Estimated by a model fitted to DFT

* monoclinic HfO2 (P21/c), 1NN complex of interstitial H with substitutional Cu on the Hf site: ML-predicted HSE06 (remark: shallow levels aren't counted) +1/0 ionization level above the VBM 0.59 eV
* HfZrO4 (Pc), Si on Zr's site next to interstitial F, an ordered alloy: estimated HSE06 binding energy for all-neutral constituents 0.79 eV
* 4H-SiC (P63mc), vacancy left by a missing C atom with one Na atom in an interstitial position as its nearest neighbour: estimated HSE06 (remark: shallow levels aren't counted) energy of the +2/+1 transition below the conduction band bottom 1.99 eV
* 2H-WSe2, La_W-V_Se complex: surrogate HSE06 binding energy for La_W(0) + v_Se(0) → La_W–v_Se(0) 1.22 eV
* MoS2 (P63/mmc), migration of interstitial Sb, bulk 2H, charge -1: surrogate r2SCAN long-range migration barrier 0.92 eV
* fluorite CaF2, nearest-neighbour configuration of an extra Cr atom between lattice sites and a single F interstitial: estimated HSE06 energy released by the reaction Cr_i(+2) + F_i(-1) → Cr_i–F_i(+1) 1.38 eV
* germanium, nearest-neighbor pair of lithium on the germanium site and boron replacing a germanium atom: estimated HSE06 (remark: shallow levels aren't counted) transition level above valence band (-1/-2) 0.22 eV
* silicon, complex of Pd replacing a Si atom and a Cl_i interstitial: surrogate HSE06 (remark: shallow levels aren't counted) position of the +1/0 level above the VBM 0.58 eV